All results below come from a machine-learned surrogate that estimates what the named method would give; none is a calculation or measurement. Some random noise has been added.

The pair binding strength (energy by which the neutral pair lies below its separate neutral constituents) that estimated HSE06 assigns to substitutional Bi and the C-on-Ge substitution in adjacent positions in the Ge (Fd-3m) lattice is 0.3 eV.
For a system consisting of the Cl interstitial and Hf substituting for Ge on neighbouring sites in quartz-type GeO2 (remark: all defects neutral), the estimated HSE06 pair binding energy is 1.34 eV.
Q: What is the estimated HSE06 pair dissociation energy (energy needed to split the neutral pair into isolated neutral defects) for one Si atom in place of a host Ga atom in the first coordination shell of one Fe atom in an interstitial position in β-Ga2O3? A: about -0.3 eV.
In the case of the first-neighbour pair formed by C at an interstitial site and a single P atom replacing O in hexagonal La2O3 (remark: all defects neutral), the binding energy from estimated HSE06 is 1.6 eV.
The relaxed separation energy per unit area for Al3Sc(111) deposited over 2.7e14 N atoms per square centimetre on B-ended HfB2(0001) (aluminium diboride structure) (remark: this method has passed no lab check, and failed one on pairs that react), according to estimated r2SCAN+rVV10, is 3.4 J/m2.
In the estimated r2SCAN description of the Pd_i defect at the interface of Si(110) with an overlayer of YGe (CrB type) (remark: an idealized interface), the interfacial segregation energy (energy at the preferred interface site, taking the semiconductor interior as zero) is -2.4 eV.
For a system consisting of the Cr interstitial at the amorphous ErLaO3/Si(001) interface (remark: an idealized interface; a learned potential made the glass), the estimated r2SCAN dopant segregation energy is -4.93 eV.
Estimated HSE06 predicts the pairwise binding energy for N substituting for S immediately neighbouring an extra Zn atom between lattice sites in zinc-blende ZnS (remark: all defects neutral) to be about 3.82 eV.
